1. BaCa11N6 (P-3m1), (02-21) face: ML-r²SCAN electron work function 2.61 eV
2. Pd3Ag2S (P4132), (110) surface: ML-r²SCAN electron work function 4.67 eV